Formula	Symmetry	System	Method	Remark	Result
tetragonal ThOTe (001)/rhombohedral Cs2O (10-14) interface	-	-	ML-r2SCAN+rVV10 with HSE06 band edges	-	valence band offset (ThOTe relative to Cs2O) -0.43 eV
orthorhombic InP	Fddd, no. 70	(001)-oriented surface, from the bulk band edges	ML-HSE	-	valence band maximum below the vacuum level 5.26 eV
DyPd2Si	Pnma	-	ML-r²SCAN	-	shear elastic modulus 52 GPa
Nb3Ga2/BP (001) interface	-	-	ML-r²SCAN	-	interfacial energy 1.47 J m⁻²
tetragonal Ca2CuPd2Rh12Ru	P4/mmm, no. 123	-	ML-r²SCAN	-	plasma frequency ωp 4.58 eV
amorphous Ta0.83Sb0.04Se0.13	-	-	ML-r2SCAN+rVV10	a learned potential made the glass	energy of formation ΔEf -0.05 eV atom⁻¹
NbPt2 on SiGe(001)	-	-	ML-r2SCAN with HSE06 band edges	this method failed a lab check	ΦBn 0.77 eV
tetragonal CsAuCl3 (112)/rhombohedral SbI3 (01-12) interface	-	-	ML-r2SCAN+rVV10 with HSE06 band edges	-	valence band offset (CsAuCl3 relative to SbI3) -0.20 eV
hexagonal Hf3Pb2W4	P-6m2, no. 187	-	ML-r²SCAN	-	compression modulus 135 GPa
hexagonal As2Ga2Sr	P63/mmc, no. 194	neutral Ga vacancy, Ga-rich	ML-r²SCAN	-	E_f 1.84 eV
orthorhombic AlBa3F9	Pnma, no. 62	Si substituting for Al	ML-r2SCAN with HSE06 band edges	further charges may be stable	E(+/0) - E_VBM 6.84 eV
Si1−xGex (x = 0.375)/GaAs heterostructure grown on Si0.125Ge0.875(110)	-	-	ML-HSE06+SOC	this method failed a lab check	valence band offset (Si0.625Ge0.375 relative to GaAs) 0.13 eV
4H-SiC with an amorphous Lu2O3 overlayer	-	-	ML-r2SCAN with hybrid band edges	a learned potential made the glass; this method failed a lab check	conduction-band offset ΔEc (Lu2O3 relative to 4H-SiC) -0.09 eV
amorphous TmNdO3 on Si	-	-	ML-r2SCAN with hybrid band edges	a learned potential made the glass; this method failed a lab check; 4f levels left out	conduction-band offset ΔEc (TmNdO3 relative to Si) 1.67 eV
trigonal Co5Fe3Si	P31m, no. 157	-	ML-r2SCAN+rVV10, quasi-harmonic to first order	-	r2SCAN-calculated average linear thermal expansivity at T = 300 K 9.4 ppm/°C
tetragonal LiPd2Tl	I4/mmm, no. 139	(001)-oriented surface	ML-r²SCAN	-	γ_surf 1.08 J m⁻²
monoclinic AlGaNdTbTe6	P21, no. 4	-	ML-HSE	-	static dielectric constant 13.6
trigonal Mg3MnTe4	P-3m1, no. 164	-	ML-r²SCAN	-	average electron effective mass 0.68 mₑ
orthorhombic F3Y	Pnma, no. 62	Au at an interstitial site	an ML model of the study of a defect (r2SCAN, against HSE06's band edges)	further charges may be stable	formation energy of the defect with the Fermi level at mid-gap, under growth conditions that favour it 5.64 eV
AgInW2O8	P2/c	Br on O's site	ML-HSE	further charges may be stable	E(+/0) - E_VBM 2.55 eV
monoclinic CaIn8Y2	C2/c, no. 15	-	ML-r²SCAN	-	plasma frequency ωp 4.43 eV
monoclinic B4Be2O12SnZr	Cm, no. 8	-	ML-HSE	-	predicted energy gap 5.30 eV
orthorhombic ordered Cs0.75Li0.25Sn	Cmcm, no. 63	Fe substituting for Cs, in the growth that favours it most	ML-r2SCAN with HSE06 band edges	further charges may be stable	defect formation energy at mid-gap 2.42 eV
monoclinic Ba6O12Ru2Zn	C2/m, no. 12	at 300 K	ML-r²SCAN	-	monoisotopic lattice thermal conductivity 3.5 W m⁻¹ K⁻¹
orthorhombic AlBe3Zn3	Cmcm, no. 63	(111)-oriented surface	ML-r²SCAN	-	work function φ 4.27 eV
monoclinic Ag2Au5Pd5	C2/m, no. 12	-	ML-r²SCAN	-	E_f -0.10 eV atom⁻¹
Cs3CaH5	Immm	-	ML-r2SCAN+rVV10	-	mh 1.06 mₑ
ML GeS/HfTe2 interface	-	-	ML-r2SCAN+rVV10 with HSE06 band edges	this method failed a lab check	ΦBn 1.72 eV
triclinic Al21Ca3In7Sb32Y2	P-1, no. 2	In(i) diffusion, ion charge: 3, path: the easiest	ML-r2SCAN+rVV10 on a learned potential's paths	-	migration energy ΔEm 0.59 eV
BaHf4Se8	R-3m	(10-17) surface	ML-r2SCAN+rVV10	-	work function φ 3.99 eV
amorphous Si53Se37Ga6Mg4 oxide	-	-	ML-r2SCAN+rVV10	a learned potential made the glass	energy of formation ΔEf -2.23 eV atom⁻¹
rhombohedral Au	R-3m, no. 166	dilute limit of Y doping	ML-r2SCAN+rVV10	-	solution energy referenced to the solute's elemental chemical potential -2.39 eV